{"compound": "Ba3Ca2In2O10", "space_group": "P6_3cm", "method": "ML-r2SCAN+U and HSE06", "highest infrared-active longitudinal optical mode frequency [1/cm]": 751}
{"compound": "CaNb2O4", "space_group": "I4_1/a", "method": "ML-PBEsol+U", "highest infrared-active longitudinal optical mode frequency [1/cm]": 658}